ML-r2SCAN+rVV10 gives Lu2Sn11H14N2O7 (P-1, No. 2) a m_h* of 1.57 m_e.
ML-r2SCAN+rVV10 gives elpasolite Cs2NaTbCl6 a m_h* of 2.36 m_e.
ML-DFT (r2SCAN) gives CsBrF4 (Pc) a m_h* of 16.7 m_e.
ML-r2SCAN+rVV10 gives Be2(BO3)(OH)·H2O (P1, No. 1) a m_h* of 4.9 m_e.
ML-DFT (r2SCAN) gives SrCaAgF5 (P4/mmm, No. 123) a m_h* of 4.4 m_e.
ML-DFT (r2SCAN) gives KSbF6 (R-3m, No. 166) a m_h* of 7.2 m_e.
ML-r2SCAN+rVV10 gives (NH3OH)2GeF6·2H2O (C2/c, No. 15) a m_h* of 21.0 m_e.
ML-DFT (r2SCAN) gives Hf4Th2Ti3N12 (R3) a m_h* of 1.03 m_e.